crystal; space group; case; theory; remark; result
KRa2AcF8; I-4m2; -; ML-DFT-HSE06; -; predicted energy gap 8.28 eV
NaNbO3/NaTa0.5Sb0.5O3 on SrTiO3(001); -; -; an ML model of a dielectric-dependent hybrid + spin-orbit coupling; this method failed a lab check; CBM of NaTa0.5Sb0.5O3 relative to NaNbO3 1.30 eV
ZnB5O7F3; Cmc2_1, no. 36; -; ML-DFT-r2SCAN; -; enthalpy of formation -2.63 eV atom⁻¹
(SiO2)0.658(La2O3)0.266(MgO)0.076 glass; -; -; ML-r²SCAN with HSE06's shift; "a learned potential made the glass; this method failed a lab check"; predicted E_Tauc 6.35 eV
ZrAl3 in contact with CdSe(0001); -; -; ML-r²SCAN with HSE06 band edges; this method failed a lab check; electron Schottky barrier -0.47 eV
Fe4B6O13; Cc, no. 9; -; ML-r²SCAN+U; -; enthalpy of formation -2.26 eV atom⁻¹
KV2O4(IO3)3; Ima2, no. 46; at 300 K; ML-DFT-r2SCAN; -; isotope-pure lattice thermal conductivity (LTC) 1.37 W/mK
Mg2ZnTe3; Imm2; -; ML-HSE06 with spin-orbit coupling where it matters, averaged at 300 K, over all directions; -; average hole effective mass (HSE06) 0.65 m_0
(SiO2)0.493(Sc2O3)0.199(Al2O3)0.171(TiO2)0.137 glass; -; -; ML-DFT-r2SCAN; a learned potential made the glass; predicted electronic gap counting tail states 3.39 eV
SnSc2O4; C2/m; -; ML-DFT-HSE06; -; electronic contribution to the dielectric constant 4.92
Sr3Au2Mg3; Cmcm, no. 63; (010)-oriented surface; an ML model of the study of adsorption in HSE06 (starting from r²SCAN's structures); -; hybrid-DFT (HSE06) adsorption energy for *O -2.00 eV
Na3Sc2P3O12; Ia-3d, no. 230; -; ML-r²SCAN+U; -; shear modulus G 58 GPa
interface of SrSn0.25Ti0.75O3 with AgTa0.25Nb0.75O3, strained to KSbO3 (001); -; -; an ML model of a dielectric-dependent hybrid + spin-orbit coupling; this method failed a lab check; VBM of SrSn0.25Ti0.75O3 relative to AgTa0.25Nb0.75O3 -0.73 eV
Sc2CoCuSn2; P3m1, no. 156; -; ML-DFT-r2SCAN; -; predicted energy gap 0.00 eV
ordered BeSiSb0.5As0.5P; C2, no. 5; -; ML-r²SCAN+rVV10; -; enthalpy of formation -0.26 eV atom⁻¹
Zr4SnTe3; P-6m2, no. 187; (0001)-oriented surface; ML-DFT-r2SCAN; -; surface energy per unit area 0.98 J m⁻²
Sr2Ge2Sb; P4/mbm; -; ML-r²SCAN+rVV10; -; bare plasma frequency ω_pl 3.38 eV
K2CuMn2(SeH)Se3; Aem2, no. 39; -; ML-r²SCANh; -; electronic contribution to the dielectric constant 4.60
CaCoNiAsO7; C2/m; at 300 K; ML-r²SCAN+U; -; isotope-pure lattice thermal conductivity (LTC) 20.1 W/mK
TaN(10-10) [P-6m2]/trigonal CaZn2P2(0001) junction; -; -; ML-r²SCAN+rVV10; this method failed a lab check; work of interfacial separation 0.74 J m⁻²
Li3Ag2AuGa6O12; P-31m, no. 162; Zn_Ga center; an ML model of the study of a defect (r²SCAN, against HSE06's band edges); further charges may be stable; defect formation energy at mid-gap under the most favorable growth conditions -0.11 eV
SiO2–SrO–Y2O3 glass (71.9 mol% SiO2, 24 mol% SrO, 4.2 mol% Y2O3); -; -; ML-r²SCAN+rVV10; a learned potential made the glass; ρ 3.13 g cm⁻³
ScTi8N11; F-43m, no. 216; (110)-oriented surface; ML-DFT-r2SCAN; -; electron work function 3.66 eV
Rb2V3O8; P4bm, no. 100; -; ML-r²SCAN+U+rVV10; -; enthalpy of formation -2.44 eV atom⁻¹